Neural-network predictions for possibly hypothetical materials (not simulated directly)

When monolayer ZrS3 in contact with IrTe2 is calculated with ML-r²SCAN+rVV10, the work of adhesion W_adh for rigid separation is 0.3 J/m². We ran ML-r²SCAN on a learned potential's paths on aluminum vacancy (V_Al) diffusion in Th4AlC3 in P6_3/mmc (path: the easiest) and found that its migration energy ΔE_m is 0.9 eV.